# Estimates from a network trained on simulations for known or invented materials (not calculations)

formula & space group & theory & vibrational free energy (298 K) [meV/atom] \\
\hline
RbZnF3 & Pm-3m & ML-r2SCAN & -6 \\